Q: What does an ML model of a dielectric-dependent hybrid+SOC give for the BiGa0.75Sc0.25O3–SrHf0.25Ti0.75O3 heterointerface on SrGeSe3(001) (remark: this method failed a lab check)?
A: The band offset CBM(SrHf0.25Ti0.75O3) − CBM(BiGa0.75Sc0.25O3) is -0.5 eV.